Estimates from a network trained on simulations for materials that may not exist (not simulated directly)

| Crystal | Theory | Remark | Valence band step from the second layer to the first layer [eV] |
|---|---|---|---|
| AgNbO₃/SrₓCa₁₋ₓZrO₃ (x = 0.5) interface (substrate: SrSnO₃(001)) | an ML model of a dielectric-dependent hybrid + spin-orbit coupling | this method failed a lab check | 1.29 |